The numbers that follow are not calculations or measurements: all are machine-learned estimates of what the specified method would give. Some random noise has been added.

Question: For tugarinovite-type MoO2(010) covered first with 1/2 ML of S and then with Ru(0001) (remark: this method has passed no lab check, and failed one on pairs that react), what is the separation energy per unit area (after relaxation, impurity kept on the side that minimizes the energy) in ML-r2SCAN+rVV10? Answer: 0.42 J/m2.
The ML-r2SCAN relaxed separation work for the interface between In(101) and rock salt-type HfN(001) containing S at 7.1 atoms per nm² (remark: not checked against measurements) is 0.53 J/m2.
For an interstitial Na atom at the buried interface of V3Ir (relaxed from COD 1523683)-covered Ge(001) (remark: an idealized interface), the ML-r2SCAN segregation energy per atom (most stable interface position minus a position inside the semiconductor) is about -1.54 eV.
Q: What is the ML-r2SCAN work of separation (relaxed, with the impurity staying on whichever surface gives the lower energy) for the Pd(001)/cubic perovskite-type SrMoO3(110) junction incorporating 6.8e14 Cl atoms per square centimetre (remark: not checked against measurements)? A: 0.4 J/m2.
The entry for the Co_Ge substitutional defect next to the Cr-on-Ge substitution in SiGe, ordered as zinc blende (the real alloy is random) records the ML-HSE06 binding energy (neutral pair relative to its separate neutral parts, positive if bound) as 0.1 eV.
For reference, the ML-r2SCAN+rVV10 separation energy per unit area (after relaxation, impurity kept on the side that minimizes the energy) for an interface holding 1.1e15 S atoms per square centimetre between Co(0001) and ZrO2(-111) (baddeleyite structure) (remark: this method failed a lab check: a work of adhesion's change between two substrates) is 0.45 J/m2.
The ML-r2SCAN+rVV10 functional places the relaxed interfacial work of separation for the In(101)/HfSiO4(101) (zircon structure) boundary decorated with 0.90 ML of Cl (remark: this method failed a lab check: a work of adhesion's change between two substrates) at 0.8 J/m2.
For the amorphous Sc0.9Hf0.1O1.55/Si(001) heterointerface hosting Te on the Si sublattice (remark: an idealized interface; a learned potential made the glass), we find the ML-r2SCAN interface segregation energy to be -0.62 eV.
ML-HSE06 sequential binding energy (energy with which the preformed neutral cluster holds one further neutral interstitial) for Ru at an interstitial site held at a single In2V defect in germanium: 2.3 eV.
As for the complex formed when one C atom in an interstitial position joins a vacancy whose nearest neighbours include two S in silicon (remark: all defects neutral), the stepwise interstitial binding energy with ML-HSE06 comes out at about 2.3 eV.
The table lists the ML-HSE06 pairwise binding energy for substitutional Al on the Sc site next to the Bi_O substitutional defect in bixbyite Sc2O3 (remark: all defects neutral) as 0.7 eV.
With ML-r2SCAN, the minimum segregation energy (interface minus semiconductor interior, at the most favourable site) for Ag at an interstitial site at the Ge(111) face beneath a layer of In (remark: an idealized interface) is -2.2 eV.
Within the ML-r2SCAN+rVV10 approximation, the relaxed film-substrate work of separation for the In(101)/B-type pentoxide-type Ta2O5(111) stack with 8.0 atoms of B per square nanometre between the layers (remark: this method failed a lab check: a work of adhesion's change between two substrates) takes the value about 0.9 J/m2.
The ML-HSE06 prediction for the pair binding energy of the first-neighbour pair formed by the Pt interstitial and the Zr_i defect in bixbyite Y2O3 (remark: all defects neutral) is 2.4 eV.
We report the ML-HSE06 defect-pair binding energy for interstitial Cr and the Sb-on-O substitution in adjacent positions in the Ga2O3 lattice (remark: all defects neutral) as about 2.0 eV.
Turning to interstitial Li at the Si(110) face beneath a layer of FeB4 (remark: an idealized interface), the ML-r2SCAN best-site segregation energy (interface minus semiconductor interior) amounts to -0.58 eV.
Checked the ML-HSE06 neutral-pair binding energy for Bi at a site normally held by B adjacent to the Ge_B substitutional defect in BN (F-43m) and got about 0.3 eV.
Question: For a pair of adjacent defects in ZnSe comprising a single In atom replacing Zn and Mo occupying one Zn site, what is the neutral binding energy (referenced to the two isolated neutral defects, positive if pairing is favoured) in ML-HSE06? Answer: 0.67 eV.
